Approximate values: calculated results with some random noise added.

Question: For a-Ti0.50(Si,Ge)0.50/Si0.5Ge0.5 contact sample #3 with B_Ge at film site #3 (5 Ti + 2 Ge coordination), what is the segregation energy from the bulk in approximate HSE06 with spin–orbit coupling? Answer: 0.14 eV.
In the case of the B dopant occupying Si site 1 in layer 5 of an amorphous Ti0.33(Si,Ge)0.67 contact to Si0.5Ge0.5 (1 Ge and 3 Si nearest neighbors, sample 4), the segregation energy from the bulk from approximate r2SCAN (VASP, relaxed, k points: 6) is about -0.26 eV.
Our approximate HSE06 with spin–orbit coupling estimate of the segregation energy from the bulk for the gallium interstitial at site 2 (1 Ti and 5 Ge neighbours) in an amorphous Ti0.50Ge0.50 contact layer on germanium (sample 1) is about 0.3 eV.
Based on approximate HSE06 with spin–orbit coupling, the segregation energy from the bulk for the Al_Ge substitutional defect with 1 Ti, 3 Ge and 1 Si nearest neighbors at site 4 in plane 2 of Si0.5Ge0.5/a-Ti0.33(Si,Ge)0.67 interface sample 4 is estimated at -1.03 eV.
Evaluating the segregation energy from the bulk for the antimony dopant on germanium site 20 (surrounded by 7 Ti, 1 Ge and 1 Si) in an amorphous Ti0.50(Si,Ge)0.50 contact layer on Si0.5Ge0.5 (wide sample 6) with approximate r2SCAN (VASP, relaxed, spin orbit: False) gives about -0.62 eV.
The segregation energy from the bulk obtained with approximate HSE06 with spin–orbit coupling for the indium interstitial at site 2 (2 Ti and 7 Si neighbours) in an amorphous Ti0.50Si0.50 contact layer on silicon (sample 25) is -1.44 eV.
The approximate r2SCAN (VASP, relaxed) prediction for the segregation energy from the bulk of B for Si in plane 5 (site 4, with 4 Si as neighbours) at a contact of amorphous Ti0.50Si0.50 on Si, sample 1 is -0.48 eV.
For substitutional Sb on Ge site 3 of plane 4, with 2 Ge and 2 Si nearest neighbors, in sample 22 of an amorphous Ti0.50(Si,Ge)0.50 contact to Si0.5Ge0.5, the segregation energy from the bulk expected from approximate r2SCAN (VASP, relaxed) is about -0.4 eV.
Property: segregation energy from the bulk; system: Ga for Si in plane 3 (site 1, with 1 Ge and 3 Si as neighbours) at a contact of amorphous Ti0.50(Si,Ge)0.50 on Si0.5Ge0.5, sample 13; approximate HSE06 (Ansatz, unrelaxed) value: about -0.1 eV.
Question: For sample 7 of the contact of amorphous Ti0.50Si0.50 on silicon with Si replaced by In at plane 3, site 1 (4 Si neighbours), what is the segregation energy from the bulk in approximate HSE06 with spin–orbit coupling? Answer: -1.02 eV.
The table lists the approximate r2SCAN (VASP, relaxed) segregation energy from the bulk for C for Si in plane 1 (site 1, with 3 Ti, 2 Ge and 1 Si as neighbours) at a contact of amorphous Ti0.50(Si,Ge)0.50 on Si0.5Ge0.5, sample 2 as -0.85 eV.
The segregation energy from the bulk for sample 19 of the contact of amorphous Ti0.50Si0.50 on silicon with Si replaced by In at plane 2, site 1 (4 Si neighbours), according to approximate r2SCAN (VASP, relaxed, spin orbit: False), is -1.73 eV.
What does approximate r2SCAN (Ansatz, unrelaxed, k points: 2) give for the segregation energy from the bulk of B for Si in plane 3 (site 2, with 4 Si as neighbours) at a contact of amorphous Ti0.50Si0.50 on Si, sample 16? about -0.54 eV.
Within the approximate r2SCAN (Ansatz, unrelaxed) approximation, the segregation energy from the bulk for sample 4 of the a-Ti0.50(Si,Ge)0.50/Si0.5Ge0.5 contact stack with P in place of Ge in the film (site 3, coordination shell of 4 Ti, 2 Ge and 1 Si) takes the value -1.0 eV.
Note on the B dopant occupying Si site 1 in layer 2 of an amorphous Ti0.50(Si,Ge)0.50 contact to Si0.5Ge0.5 (1 Ge and 3 Si nearest neighbors, sample 13): segregation energy from the bulk with approximate r2SCAN (VASP, unrelaxed, k points: 2) is -0.08 eV.
Density functional theory with approximate r2SCAN (VASP, relaxed, k points: 4) puts the segregation energy from the bulk for the C dopant in a void of the amorphous Ti0.33Si0.67 contact layer on Si (sample 4, site 1, no neighboring atoms) at -0.13 eV.
The approximate r2SCAN (VASP, unrelaxed, k points: 4, spin orbit: False) number for the segregation energy from the bulk of sample 2 of the contact of amorphous Mo0.33Si0.67 on silicon with Si replaced by Sn at plane 3, site 1 (4 Si neighbours) is 0.28 eV.
